Task: estimate the ML-r²SCAN+rVV10 result for antimony (0001)/beryllium aluminate (100) (olivine structure) (remark: this method failed a lab check).
Answer: interfacial cleavage energy 0.54 J m⁻²

Task: estimate the ML-r²SCAN+rVV10 result for calcium (001)/magnesium fluoride (100) (rutile structure) (remark: this method failed a lab check).
Answer: interfacial cleavage energy 0.54 J m⁻²

Q: What does ML-r²SCAN+rVV10 give for CuAu (101)/Ga-terminated Ti$_{2}$GaC (0001) (211 MAX structure) (remark: this method failed a lab check)?
A: The interfacial cleavage energy is 2.70 J m⁻².

Q: What does ML-r²SCAN+rVV10 give for CuZn (110)/thorium dioxide (110) (fluorite structure) (remark: this method failed a lab check)?
A: The interfacial cleavage energy is 0.94 J m⁻².

Q: What does ML-r²SCAN+rVV10 give for hafnium (0001)/Nb-terminated Nb$_{2}$AlC (0001) (211 MAX structure) (remark: this method failed a lab check)?
A: The interfacial cleavage energy is 4.47 J m⁻².

Q: What does ML-r²SCAN+rVV10 give for cobalt (0001)/V-terminated SrVO$_{3}$ (001) (cubic perovskite structure) (remark: this method failed a lab check)?
A: The interfacial cleavage energy is 1.90 J m⁻².

Q: What does ML-r²SCAN+rVV10 give for CuZn (110)/Zr-terminated strontium zirconate (101) (orthorhombic perovskite structure) (remark: this method failed a lab check)?
A: The interfacial cleavage energy is 1.10 J m⁻².

Task: estimate the ML-r²SCAN+rVV10 result for cobalt aluminide (110)/potassium tantalate (110) (cubic perovskite structure) (remark: this method failed a lab check).
Answer: interfacial cleavage energy 1.14 J m⁻²

Task: estimate the ML-r²SCAN+rVV10 result for CoAl(110) on BaF2(111) (fluorite structure) (remark: this method failed a lab check).
Answer: interfacial cleavage energy 0.53 J m⁻²

Q: What does ML-r²SCAN+rVV10 give for molybdenum (110)/zirconia (−111) (baddeleyite structure) (remark: this method failed a lab check)?
A: The interfacial cleavage energy is 1.85 J m⁻².

Q: What does ML-r²SCAN+rVV10 give for Cu$_{3}$Au (111)/titanium monosilicide (210) (FeB structure) (remark: this method failed a lab check)?
A: The interfacial cleavage energy is 2.78 J m⁻².

Q: What does ML-r²SCAN+rVV10 give for Bi(0001) on Ti-ended Ti5Si3(0001) (Mn5Si3 structure) (remark: this method failed a lab check)?
A: The interfacial cleavage energy is 1.72 J m⁻².

Q: What does ML-r²SCAN+rVV10 give for Au(111) on MgF2(110) (rutile structure) (remark: this method failed a lab check)?
A: The interfacial cleavage energy is 0.45 J m⁻².

Q: What does ML-r²SCAN+rVV10 give for rhodium (111)/hafnium carbide (001) (rock salt structure) (remark: this method failed a lab check)?
A: The interfacial cleavage energy is 3.62 J m⁻².

Task: estimate the ML-r²SCAN+rVV10 result for antimony (0001)/hafnium disilicide (111) (C49 structure) (remark: this method failed a lab check).
Answer: interfacial cleavage energy 0.72 J m⁻²

Task: estimate the ML-r²SCAN+rVV10 result for iridium (001)/tungsten disilicide (101) (molybdenum disilicide structure) (remark: this method failed a lab check).
Answer: interfacial cleavage energy 5.15 J m⁻²